formula	space group	system	method	IP [eV]
SrTiO3	C2/c	(10-1) surface	ML-r2SCAN meta-GGA	6.65
Be₂B₂O₅	Pbcn, #60	(100) surface plane	ML-r2SCAN+rVV10	7.58
Cd₅GeAs₂Te₄	P4̄m2, #115	(116) surface plane	ML-r2SCAN meta-GGA	5.28
ZrO₂ (zirconia)	P4₂/mnm, #136	(100) surface plane	ML-r2SCAN meta-GGA	7.78